Learned estimates of DFT results for real and hypothetical materials

TiH2 on O-terminated diamond(001) was studied in ML-r2SCAN with HSE06 band edges (remark: this method failed a lab check), where its n-type Schottky barrier equals 3.32 eV.
Within ML-r2SCAN with HSE06 band edges, the ScGa/Ge(001) metal-semiconductor junction (remark: this method failed a lab check) is found to have an n-type Schottky barrier of 0.32 eV.
the Pd3Pb/GaN(000-1) metal-semiconductor junction was studied in ML-r2SCAN with HSE06 band edges (remark: this method failed a lab check), where its n-type Schottky barrier equals 1.98 eV.
Within ML-r2SCAN with HSE06 band edges, the HfN/Si(110) metal-semiconductor junction (remark: this method failed a lab check) is found to have an n-type Schottky barrier of 0.51 eV.
the V3Sb/Ge(110) metal-semiconductor junction was studied in ML-r2SCAN with HSE06 band edges (remark: this method failed a lab check), where its n-type Schottky barrier equals 0.58 eV.
Within ML-r2SCAN with HSE06 band edges, the Pd3Pb/AlSb(001) metal-semiconductor junction (remark: this method failed a lab check) is found to have an n-type Schottky barrier of 0.95 eV.
the ZrRh3/InAlAs2(001) metal-semiconductor junction was studied in ML-r2SCAN with HSE06 band edges (remark: this method failed a lab check), where its n-type Schottky barrier equals 0.58 eV.
Within ML-r2SCAN with HSE06 band edges, Ni2Si on diamond(111) (remark: this method failed a lab check) is found to have an n-type Schottky barrier of 4.46 eV.
AuGa2 on Si(001), with segregated H was studied in ML-r2SCAN with HSE06 band edges (remark: this method failed a lab check), where its n-type Schottky barrier equals 0.65 eV.
Within ML-r2SCAN with HSE06 band edges, the RuZn3/BP(110) metal-semiconductor junction (remark: this method failed a lab check) is found to have an n-type Schottky barrier of 1.35 eV.
the Ti2AlC/6H-SiC(000-1) metal-semiconductor junction was studied in ML-r2SCAN with HSE06 band edges (remark: this method failed a lab check), where its n-type Schottky barrier equals 0.29 eV.
the Ni3Si/ZnO(0001) metal-semiconductor junction was studied in ML-r2SCAN with HSE06 band edges (remark: this method failed a lab check), where its n-type Schottky barrier equals 0.07 eV.